Surrogate-model predictions for possibly hypothetical materials:

formula; space group; method; remark; result
a-Mg0.6Si0.26Ta0.14O0.845N0.416; -; ML-r²SCAN+rVV10; a learned potential made the glass; ρ 4.2 g/cm³
orthorhombic Pt3Ru(001) surface; Pmmn; an ML model of the study of adsorption in HSE06+D4 (starting from r²SCAN's structures); -; adsorption energy of hydrogen from HSE06 with the D4 dispersion correction -0.8 eV